However they are worded, all statements below give machine-learned estimates of the named method's results, not calculations or measurements. Some random noise has been added.

In the estimated r2SCAN+rVV10 description of a film of Ir(111) on Sr2TiO4(001) (K2NiF4 structure) with S at a coverage of 0.54 ML at the interface (remark: this method failed a lab check: a work of adhesion's change between two substrates), the work of separation (relaxed separated slabs minus the joined interface, per unit area, with the impurity on its preferred side) is 0.5 J/m².
The estimated r2SCAN+rVV10 value of the relaxed work of separation (cost per unit area of detaching the film, with the impurity on the more favourable face) for the Au(111)/Pt-ended delafossite-type PtCoO2(0001) interface with B at a coverage of 0.71 ML (remark: this method has passed no lab check, and failed one on pairs that react) is 2.3 J/m².
When Os(0001) bonded to PbF2(110) (fluorite structure) with O at 5.1 atoms per nm² in between (remark: this method failed a lab check: a work of adhesion's change between two substrates) is treated with estimated r2SCAN+rVV10, the work of separation (relaxed, with the impurity staying on whichever surface gives the lower energy) is 0.47 J/m².
[estimated r2SCAN+rVV10] The relaxed work of separation for a layer of La(111) on a substrate of PdSi(011) (MnP structure) with 9.4 atoms/nm² of Cl sandwiched between them (remark: this method has passed no lab check, and failed one on pairs that react) is about 1.9 J/m².
Using estimated r2SCAN, we find that the relaxed work of separation (impurity left on the energetically preferred surface) for the Ni(111)/N-ended Ta2N(-12-11) (ε-Fe2N structure) junction incorporating 1.1e15 atoms/cm² of Mg (remark: not checked against measurements) is 2.32 J/m².
